1. monoclinic Co-Ni-Pd compound CoNiPd3 (P2_1/m), (011) face: ML-DFT-r2SCAN r²SCAN adsorption energy of C 2.4 eV
2. cubic Si(100) covered by cubic Ca3SnO(100), fit 2: ML-r²SCAN+rVV10 with HSE06 band edges VBO (film relative to the substrate) 1.1 eV